- SrTiO3 (110)/Si (100) interface, fit 2: ML-r2SCAN+rVV10 (remark: this method failed a lab check) W_sep 1.58 J m⁻²
- LiZn (100)/Cu (100) interface, fit 3: ML-r2SCAN+rVV10 (remark: this method failed a lab check) W_sep 2.40 J m⁻²
- I4/mmm In(101) on Pnma SrIn2O4(100): ML-r2SCAN+rVV10 (remark: this method failed a lab check) W_sep 1.59 J m⁻²
- Ag (111)/CuS (0001) interface, fit 2: ML-r2SCAN+rVV10 (remark: this method failed a lab check) W_sep 1.44 J m⁻²
- K2SnCl6 (110)/Lu2SiO5 (20-1) interface: ML-r2SCAN+rVV10 (remark: this method failed a lab check) W_sep 0.55 J m⁻²
- P21/m HfSe3(001) on P63/mmc PdTe(10-10): ML-r2SCAN+rVV10 (remark: this method failed a lab check) W_sep 0.29 J m⁻²
- Mg2Sn (111)/AgAlSe2 (110) interface: ML-r2SCAN+rVV10 (remark: this method failed a lab check) W_sep 0.71 J m⁻²
- Sn (100)/RbNdSe2 (10-11) interface: ML-r2SCAN+rVV10 (remark: this method failed a lab check) W_sep 0.43 J m⁻²